All results below come from a machine-learned surrogate that estimates what the named method would give; none is a calculation or measurement. Some random noise has been added.

When Ru on the Si sublattice paired with the Pt_i defect at nearest-neighbour distance in SiGe (F-43m) is treated with ML-predicted HSE06, the neutral-state binding energy is 1.31 eV.
For Os(0001) on Nb2O5(110) (B-type pentoxide structure) with P at a coverage of 3/4 ML between them (remark: not checked against measurements), the relaxed separation work (lower of the values for leaving the impurity on the film or on the substrate) expected from ML-predicted r2SCAN is 0.3 J/m2.
Here the pairwise binding energy for the 1NN complex of the Mg-on-Ti substitution with the Au-on-Ti substitution in TiO2 (P42/mnm) (remark: all defects neutral) is given by ML-predicted HSE06 as about 0.8 eV.
The ML-predicted r2SCAN result for the work of separation after relaxation of the Sb(0001)/rock salt-type NaCl(001) interface with 9.7 atoms/nm² of S (remark: not checked against measurements) is 0.1 J/m².
ML-predicted r2SCAN | the Ag3Sb/Si(111) interface with an extra Ni atom between lattice sites (remark: an idealized interface) | segregation energy per dopant atom | about -0.7 eV
With the ML-predicted HSE06 functional, the pairwise binding energy for the Bi-on-Y substitution next to the C interstitial in Y2O3 (Ia-3) (remark: all defects neutral) works out to 3.0 eV.
The ML-predicted r2SCAN+rVV10 data give the relaxed work of separation (impurity left on the energetically preferred surface) for Ta(110) on Nb2O5(111) (B-type pentoxide structure) with Cl at a dose of 6.9e14 cm^-2 between them (remark: this method failed a lab check: a work of adhesion's change between two substrates) as about 0.4 J/m2.
Estimated relaxed adhesion energy (work per area to split the interface, minimized over which surface keeps the impurity) for the interface between Au(111) and MoC(10-10) (tungsten carbide structure) containing C impurities at 8.9e14 cm⁻² (remark: this method has passed no lab check, and failed one on pairs that react) (ML-predicted r2SCAN+rVV10): 0.3 J/m2.
